NbTeSeI2 (C2/m), (31-1) surface by ML-r²SCAN+rVV10 => γ_surf 0.2 J/m^2
Sc3MgZr4NbTc15 (C2/m) by ML-DFT-PBEsol => shear elastic modulus 52 GPa
glassy Ta0.89Ti0.11O2.45 by ML-r²SCAN+rVV10 (remark: a learned potential made the glass) => ρ 7.2 g/cm³
F-43m AlAs(110) on Fm-3m CaO(100) by ML-r²SCAN+rVV10 (remark: this method failed a lab check) => interface separation energy 0.7 J/m^2
NaAgSb2 (P2_1/m) by ML-r²SCAN+rVV10 => shear elastic modulus 14 GPa
As (0001) contact to monolayer PdSe2 by ML-r²SCAN+rVV10 => unrelaxed W_sep 0.3 J/m^2
Pd3Pt5S8 (P2/m) by ML-hybrid DFT (HSE06) => predicted E_gap 1.1 eV
TiCu2Al on O-terminated diamond(001) by ML-r²SCAN with HSE06 band edges (remark: this method failed a lab check) => E_c − E_F at the interface 3.1 eV